# ML estimates

[ML-r2SCAN and r2SCAN+rVV10] Na3Sr3GaAs4 (space group P63mc): ε_ion = 7